Estimated by a model fitted to DFT

[ML-estimated HSE06] InGaZnO4 [P2/m], F on O's site next to Sr on Ga's site, an ordered alloy: energy lowering upon pairing, F_O(+1) + Sr_Ga(-1) → F_O–Sr_Ga(0) = 0.85 eV
[surrogate HSE06] diamond cubic Si [Fd-3m], N_Si-Fe_i pair: binding energy for N_Si(0) + Fe_i(0) → N_Si–Fe_i(0) = 1.31 eV
[ML-predicted HSE06] bixbyite In2O3, Ga at an In site paired with Sc in place of one In atom: binding energy (attraction positive) for Ga_In(0) + Sc_In(0) → Ga_In–Sc_In(0) = -0.01 eV
[surrogate HSE06] m-HfO2, Br_O-H_i pair (remark: shallow levels aren't counted): location of ε(0/-2) above the valence band edge = 5.39 eV
[estimated HSE06] fluorite CeO2, nearest-neighbour pair of one Cr atom in an interstitial position and an interstitial Li atom (remark: shallow levels aren't counted): transition level below conduction band (+2/+1) = 0.66 eV
[surrogate HSE06] α-quartz SiO2, nearest-neighbor pair of an extra, interstitial K atom and an extra, interstitial Cu atom: binding energy associated with Cu_i(-1) + K_i(+1) → Cu_i–K_i(0) = 1.93 eV
[surrogate HSE06] C-type Y2O3, one Sn atom in place of a host Y atom with the Si_Y substitutional defect as its nearest neighbour: binding energy (positive if they attract) (between neutral defects) = 2.39 eV
[ML-predicted HSE06] wurtzite ZnO, single O interstitial with one Cl atom in an interstitial position as its nearest neighbour: charge-conserving binding energy for Cl_i(+1) + O_i(0) → Cl_i–O_i(+1) = 0.32 eV
[ML-estimated HSE06] α-Al2O3, O_Al-C_i pair: energy released by the reaction O_Al(+1) + C_i(+2) → O_Al–C_i(+3) = 3.15 eV
[ML-estimated HSE06] fluorite CaF2, Sc_Ca-Sn_Ca pair (remark: shallow levels aren't counted): transition level above valence band (+1/-1) = 7.76 eV
[estimated HSE06] bulk 2H-WS2, Fe at a W site paired with a vacancy on the S site: E_B (neutral) = 0.31 eV
[ML-predicted HSE06] zinc-blende GaAs [F-43m], 1NN complex of Be substituting for Ga with substitutional As on the Ga site (remark: shallow levels aren't counted): E(0/-1) − E_VBM = 1.09 eV
[ML-HSE06] anatase (TiO2), nearest-neighbor pair of an iron atom at an interstitial site and a missing oxygen atom (remark: shallow levels aren't counted): +2/+1 level, VBM-referenced = 3.61 eV
[estimated HSE06] wurtzite GaN, substitutional beryllium on the gallium sublattice next to a P_Ga substitution: binding energy of the neutral pair = 3.44 eV
[ML-predicted HSE06] wurtzite BeO, complex of barium in place of one beryllium atom and substitutional lithium on the beryllium sublattice: binding energy of the pair in charge state -3 = -0.51 eV
[ML-predicted HSE06] cubic InP [F-43m], interstitial Cl next to interstitial Cr: E_B (neutral) = 1.1 eV
[ML-HSE06] rhombohedral perovskite LaAlO3, C occupying one La site and one Cd atom in place of a host Al atom side by side: association energy for C_La(-3) + Cd_Al(-1) → C_La–Cd_Al(-4) = 0.26 eV
[ML-HSE06] 3C-SiC, 0 state of As interstitial: kinetic barrier to long-range diffusion = 1.63 eV
[estimated HSE06] orthorhombic Si2N2O, nearest-neighbor pair of a Cu_i interstitial and a vacant silicon site: energy released by the reaction v_Si(-3) + Cu_i(+1) → v_Si–Cu_i(-2) = 4.89 eV
[ML-predicted HSE06] HfZrO4 [Pc], nearest-neighbor pair of a F_O substitution and Be on the Zr site, an ordered alloy (remark: shallow levels aren't counted): charge transition level (-1/-3) below the conduction band minimum = 0.05 eV
[surrogate r2SCAN] zinc-blende CdTe, N_i(+1): migration energy = 0.82 eV
[surrogate HSE06] ZnS [F-43m], W migration by the interstitial mechanism, zinc-blende, charge 0: kinetic barrier to long-range diffusion = 1.25 eV
[ML-HSE06] tetragonal SrTiO3 [I4/mcm], Ag on Ti's site next to C on Ti's site (remark: shallow levels aren't counted): energy of the +1/0 transition above the valence band top = 0.5 eV
[ML-estimated r2SCAN] La2O3, Te in interstitial configuration [+2], hexagonal: long-range migration barrier = 1.17 eV